{"compound": "InAs/InAs0.125P0.5625Sb0.3125 on InAs0.6875P0.3125(001)", "method": "ML-HSE06+SOC", "remark": "this method failed a lab check", "conduction band step from InAs to InAs0.125P0.5625Sb0.3125 [eV]": 0.4}
{"compound": "ZnCu3Se4O16", "space_group": "#74", "method": "ML-r²SCAN+rVV10", "bulk modulus B_0 [GPa]": 63}
{"compound": "W (110)/Sr-terminated SrMoO3 (001) (cubic perovskite structure) interface", "method": "ML-r²SCAN+rVV10", "remark": "this method failed a lab check", "work of separation (WoS) [J/m^2]": 1.5}
{"compound": "amorphous Ti56Y26Si18 oxide", "method": "an ML model of a learned potential", "ρ [g/cm3]": 4.2}
{"compound": "TiN (001)/CaMoO4 (001) (scheelite structure) interface", "method": "ML-r²SCAN+rVV10", "remark": "this method failed a lab check", "work of separation (WoS) [J/m^2]": 0.9}
{"compound": "MgCd3O4", "space_group": "P-43m", "system": "Cd migration by the vacancy mechanism, charge: 2, path: the easiest", "method": "ML-r²SCAN on a learned potential's paths", "migration energy ΔE_m [eV]": 0.9}
{"compound": "GaMo4Te4Se4", "space_group": "#216", "system": "neutral Mo vacancy (VMo), Mo-rich chemical potentials", "method": "ML-r²SCAN+rVV10", "formation energy [eV]": 2.2}
{"compound": "monolayer PtSe2 on PtTe", "method": "ML-r²SCAN+rVV10", "unrelaxed W_sep [J/m^2]": 0.4}
{"compound": "Ibam SiS2(010) on I41/amd ZrSiO4(100)", "method": "ML-r²SCAN+rVV10 with HSE06 band edges", "valence band step from ZrSiO4 to SiS2 [eV]": 2.0}
{"compound": "Y4Rh5In", "space_group": "#123", "method": "ML-r2SCAN", "ħω_p [eV]": 3.6}
{"compound": "SrZnSnSe4", "space_group": "C2/m", "system": "temperature: 300", "method": "ML-r2SCAN", "mean κ_lat at 300 K with no phonon–isotope scattering (r2SCAN phonon BTE) [W m⁻¹ K⁻¹]": 1.2}
{"compound": "Y5AlSe4 (103)", "space_group": "#71", "method": "ML-r2SCAN", "vacuum work function [eV]": 3.0}
{"compound": "ThC2", "space_group": "#15", "method": "ML-r2SCAN", "ρ(300 K) [μΩ cm]": 11}
{"compound": "BP (110) covered by TaPt2", "method": "ML-r2SCAN", "interfacial energy [J/m^2]": 1.9}
{"compound": "monolayer WS2 on Cu(110)", "method": "ML-r²SCAN+rVV10", "unrelaxed W_sep [J/m^2]": 1.0}
{"compound": "Tm6UO12", "space_group": "R-3", "system": "Se on O's site, in the growth that favours it most", "method": "ML-r²SCAN with HSE06 band edges", "remark": "further charges may be stable", "formation energy for E_F in the middle of the band gap [eV]": 2.6}
{"compound": "Y2NiSi3 (015)", "space_group": "#69", "method": "ML-r2SCAN", "γ_surf [J/m^2]": 1.4}
{"compound": "Hf2MnBr2", "space_group": "#164", "method": "ML-r2SCAN", "bulk modulus B_0 [GPa]": 31}
{"compound": "Ca2SbBi4", "space_group": "#139", "method": "ML-HSE06", "predicted E_g [eV]": 0.0}
{"compound": "film of Ti3O (0001) [P-31c] on AlN (10-10) [P6_3mc]", "method": "ML-r²SCAN+rVV10 with HSE06 band edges", "remark": "this method failed a lab check", "Schottky barrier Φ_n [eV]": 2.4}
{"compound": "Cs6Bi3SbTe6Se4", "space_group": "C2/m", "system": "(20-1) surface", "method": "ML-r2SCAN", "VBM depth below vacuum [eV]": 4.1}
{"compound": "glassy Hf20.4Si9.5Ta3O67.2", "method": "ML-r²SCAN+rVV10", "remark": "a learned potential made the glass", "elastic modulus [GPa]": 111}
{"compound": "Mg6Te3SeS3Cl4O9", "space_group": "#12", "method": "ML-r²SCAN+rVV10", "m_e* [mₑ]": 0.9}
{"compound": "Ba3Bi4O9 (0001)", "space_group": "#148", "system": "from the bulk band edges", "method": "ML-HSE06", "VBM depth below vacuum [eV]": 4.1}
{"compound": "Ta4Mn3Ru", "space_group": "Pmmm", "method": "ML-r2SCAN", "predicted E_g [eV]": 0.0}
{"compound": "CoAl (110)/ThO2 (111) (fluorite structure) interface", "method": "ML-r²SCAN+rVV10 with HSE06 band edges", "Schottky barrier Φ_n [eV]": 2.4}
{"compound": "1L GaTe on a Cr (100) electrode", "method": "ML-r²SCAN+rVV10", "unrelaxed W_sep [J/m^2]": 3.3}
{"compound": "Rb3Ca2I2Cl5", "space_group": "#139", "method": "ML-HSE06", "predicted E_g [eV]": 5.4}
{"compound": "LiHMn(PO4)2", "space_group": "#14", "method": "ML-HSE06", "predicted E_g [eV]": 3.9}
{"compound": "MgCoRhSn", "space_group": "#107", "method": "ML-r2SCAN", "bulk modulus B_0 [GPa]": 126}
{"compound": "amorphous Te72Y22Ti6 oxide", "method": "ML-r²SCAN with HSE06's shift", "remark": "a learned potential made the glass; this method failed a lab check", "predicted Tauc gap [eV]": 3.7}
{"compound": "film of TiSi (210) [Pnma] on PbI2 (0001) [P6_3mc] [4H polytype]", "method": "ML-r²SCAN+rVV10 with HSE06 band edges", "remark": "this method failed a lab check", "Schottky barrier Φ_n [eV]": -0.3}